ML-r2SCAN meta-GGA predicts that LaScO₃ [No. 62] has a modulus of rigidity of 86 GPa.
ML-r2SCAN+rVV10 with HSE06 band edges predicts that monolayer SnS2 on VTe2 (remark: this method failed a lab check) has a Schottky barrier Φn of 0.26 eV.
ML-r2SCAN+rVV10 with HSE06 band edges gives Hᵢ in BaGd₃YSi₃O₁₃ [No. 173] (at the defect's most favorable μ limit) (remark: further charges may be stable) a defect formation energy E^f for a mid-gap Fermi level of 1.31 eV.
ML-r2SCAN meta-GGA predicts that CaNiSb [No. 216] has a formation energy from the elements of -0.62 eV atom⁻¹.
ML-r2SCAN+rVV10 predicts that Si-terminated W5Si3-structured W₅Si₃(110) covered by Ca(001) (remark: this method failed a lab check) has a reversible work per unit area to separate the interface into two free surfaces of 2.08 J/m^2.
ML-r2SCAN meta-GGA gives a (101̄)-oriented HfW₂O₆ surface [No. 14] a surface formation energy of 1.71 J/m^2.
ML-HSE06+SOC predicts that the InₓGa₁₋ₓAs (x = 0.4375)–In₀.₂₅Al₀.₇₅As₀.₅Sb₀.₅ heterointerface on a (001) Al₀.₅Ga₀.₅As₀.₂₅Sb₀.₇₅ substrate (remark: this method failed a lab check) has a valence band offset of the first layer with respect to the second layer of 0.09 eV.
ML-r2SCAN+rVV10 with HSE06 band edges gives Te_Sb in Rb₃Sb [No. 194] (remark: further charges may be stable) a (+/0) thermodynamic transition level above the valence band edge of 0.60 eV.
ML-r2SCAN+rVV10 predicts that a two-layer SnI₂ slab (remark: this method failed a lab check) has an energy per unit area required to separate the layers of 0.186 J/m^2.
ML-HSE06 hybrid DFT gives Li₆CoBr₈ [No. 166] an estimated bandgap energy of 3.79 eV.
ML-HSE06+SOC gives the Cd₀.₇₅Mg₀.₂₅S₀.₄₃₇₅Se₀.₅₆₂₅–GaSb heterointerface on a (110) ZnTe substrate (remark: this method failed a lab check) a conduction band offset of the second layer with respect to the first layer of 0.57 eV.
ML-r2SCAN+U+rVV10 predicts that a (101̄4)-oriented Nd₂O₃ surface [No. 167] (remark: 4f levels left out) has an ionization potential (IP) of 4.66 eV.